{"compound": "B3GaO8", "space_group": "R-3m", "method": "ML-r²SCAN+U+rVV10", "predicted energy band gap [eV]": 2.69}
{"compound": "amorphous Si34Te60Se6", "method": "ML-r²SCAN+D3", "remark": "a learned potential made the glass", "predicted E_gap (excl. tail states) [eV]": 1.42}